# Output of a DFT surrogate for possibly hypothetical materials (not calculations)

With ML-r2SCAN meta-GGA, we obtain for AlY2N3 (C2/m, no. 12) an estimated energy gap of 1.47 eV.

With ML-r2SCANh, we obtain for ordered ZnAg2Sn0.5Ge0.5Te2Se2 (P6_3/m, no. 176) a formation energy of -0.33 eV per atom.

Calculations on In2BiO3ClF2 (Pbcm, no. 57) with ML-HSE06 hybrid DFT yield an estimated energy gap of 3.62 eV.

With ML-r2SCAN+rVV10, we obtain for amorphous Ga37As10Se53 (remark: a learned potential made the glass) a formation energy per atom of -0.50 eV per atom.

With ML-r2SCAN meta-GGA, we obtain for La6TeO12 (R-3, no. 148) an ε(0) of 17.7.

Calculations on amorphous Nb54Lu37N5B4 oxynitride with 46% N with ML-r2SCAN with HSE06's shift (remark: a learned potential made the glass; this method failed a lab check) yield an estimated optical band gap (Tauc) of 3.16 eV.

Calculations on Sn on Zr's site in La2Zr2O7 (C2/m) with ML-HSE06 hybrid DFT (remark: further charges may be stable) yield a (0/+) charge transition level above the VBM of 0.99 eV.

Calculations on the (100) In16PbTe7S16 surface (C2, no. 5) with ML-r2SCAN meta-GGA yield a surface energy per unit area of 0.36 J m⁻².

With ML-r2SCAN with HSE06 band edges, we obtain for Cd on Ag's site in AlZn3Ga2Ag3F18 (Pm) (remark: further charges may be stable) a (−/0) charge transition level above the VBM of 3.95 eV.

With ML-RPBE, we obtain for the (010) surface of Dy2Nb3Ge4 (Pnma) a RPBE adsorption energy of N of -0.82 eV.

With ML-r2SCAN+U+rVV10, we obtain for CrScCl6 (C2, no. 5) an effective mass of electrons of 6.1 m_e.

Calculations on Re4InC14O14I3 (C2/c, no. 15) with ML-r2SCAN+rVV10 yield an effective mass of electrons of 8.3 m_e.

With ML-r2SCAN+rVV10, we obtain for a BiOI (001) [P4/nmm]/Cu3VS4 (110) [P-43m] stack (remark: this method failed a lab check) an interface separation energy of 0.37 J m⁻².

Calculations on In5AgSr2 (Cmcm, no. 63) with ML-r2SCAN meta-GGA yield a modulus of rigidity (G) of 21.9 GPa.

Calculations on amorphous Zr61Y30Sr9 oxide with ML-r2SCAN meta-GGA (remark: a learned potential made the glass) yield a dielectric constant κ (static) of 21.0.

With ML-r2SCAN+rVV10, we obtain for the In (001)/single-layer SnSe2 contact an ideal work of separation (unrelaxed) of 1.26 J m⁻².